Ca (111) [Fm-3m] grown on Be2P2O7 (021) [C2/m]
functional: ML-r2SCAN+rVV10
remark: this method failed a lab check
interfacial work of separation: 1.39 J m-2

Dy4GeTe3 [Cmmm]
functional: ML-r2SCAN+rVV10
remark: 4f levels left out
predicted energy gap: 0.00 eV

Li3PtAsO6 [C2]
functional: ML-r2SCAN+U
me*: 2.19 m0

Be4Cd3Ga2Te4Se6 [Pm]
functional: ML-r2SCAN+rVV10
average lattice thermal conductivity κL at 300 K without isotope scattering (Boltzmann transport equation, r2SCAN): 4.9 W/mK

amorphous SiO2/HfO2 with an oxide layer of 75% Gd and 25% Ga
functional: ML-r2SCAN
remark: a learned potential made the glass; this method failed a lab check; the HfO2 is largely crystalline
ΔVT: -0.345 V

TiNb3Cd2C2 [Pmmm]
functional: ML-r2SCAN
plasma energy ħω_p: 2.87 eV

MgCN2 [R-3m], S_N
functional: ML-r2SCAN with HSE06 band edges
remark: further charges may be stable
(+1/0) donor level above the valence band: 2.77 eV

amorphous Ge86Si10N4 oxynitride with 34% N
functional: ML-r2SCAN+rVV10
remark: a learned potential made the glass
E: 83 GPa

CaAl2GeAs4 [I-42m]
functional: ML-r2SCAN+rVV10
average lattice thermal conductivity κL at 300 K without isotope scattering (Boltzmann transport equation, r2SCAN): 3.7 W/mK

crystalline NbAlC2 gate on a-HfO2
functional: ML-r2SCAN
remark: a learned potential made the glass
rigid work of separation: 2.75 J m-2

LiCrO3 [P1]
functional: ML-r2SCAN+rVV10
formation energy: -2.10 eV atom⁻¹

amorphous S-Te-As-Ga (33 at.% Te, 14 at.% As and 8 at.% Ga, balance S)
functional: an ML model of a learned potential
mass per unit volume: 4.16 g/cm3